Estimated by a model fitted to DFT

Within ML-estimated r2SCAN+rVV10, cubic ScPtSb(100) covered by cubic RbCl(100) is found to have a work of separation of 0.5 J/m².
Within ML-estimated r2SCAN+rVV10, tetragonal HfO<sub>2</sub>(100) covered by A15 Nb<sub>3</sub>Au(100) (remark: this method failed a lab check: work of separation) is found to have a work of separation of 2.7 J/m².
Within ML-estimated r2SCAN+rVV10, orthorhombic CaBr<sub>2</sub>(010) covered by cubic MgAg(110) (remark: this method failed a lab check: work of separation) is found to have a work of separation of 0.3 J/m².
Within ML-estimated r2SCAN+rVV10, tetragonal CoPt(101) covered by tetragonal TaTe<sub>4</sub>(110) is found to have a work of separation of 1.4 J/m².
Within ML-estimated r2SCAN+rVV10, orthorhombic SrGa<sub>2</sub>Te<sub>4</sub>(010) covered by tetragonal Ti<sub>5</sub>Se<sub>4</sub>(110) (remark: this method failed a lab check: work of separation) is found to have a work of separation of 0.5 J/m².
P-6m2 TaN(10-11) on P63/mmc Tc(0001) was studied in ML-estimated r2SCAN+rVV10, where its work of separation equals 4.6 J/m².
Pmn21 TaIrTe4(001) on Fm-3m Co(100) was studied in ML-estimated r2SCAN+rVV10, where its work of separation equals 1.4 J/m².
P4/mmm NbIr(101) on I4/mcm Ta2Ni(211) was studied in ML-estimated r2SCAN+rVV10, where its work of separation equals 5.2 J/m².
spinel ZnRh<sub>2</sub>O<sub>4</sub>(100) covered by cubic RbH(110) was studied in ML-estimated r2SCAN+rVV10, where its work of separation equals 2.3 J/m².
cubic HfN(100) covered by rhombohedral HgIn(01-12) was studied in ML-estimated r2SCAN+rVV10, where its work of separation equals 1.6 J/m².
I4/m Zr5Te4(110) on Fm-3m ScSe(100) was studied in ML-estimated r2SCAN+rVV10, where its work of separation equals 0.9 J/m².
Cmcm BaPd(010) on P-3m1 TiSe2(0001) was studied in ML-estimated r2SCAN+rVV10, where its work of separation equals 1.2 J/m².